Surrogate-model predictions

{"formula": "I41/amd Mo2N(001) on P4/nmm SnO(001)", "xc": "ML-estimated r²SCAN+rVV10", "remark": "this method failed a lab check: work of separation", "W_sep [J/m^2]": 1.1}
{"formula": "Ba2SnO4(001) deposited on Mg3NF3(100)", "xc": "ML-estimated r²SCAN+rVV10", "W_sep [J/m^2]": 2}
{"formula": "P-3m1 ZrTe2(0001) on I4/mcm Hf2Ge(112)", "xc": "ML-estimated r²SCAN+rVV10", "W_sep [J/m^2]": 1.5}
{"formula": "LaGa2(0001) deposited on Yb(111)", "xc": "ML-estimated r²SCAN+rVV10", "W_sep [J/m^2]": 2.2}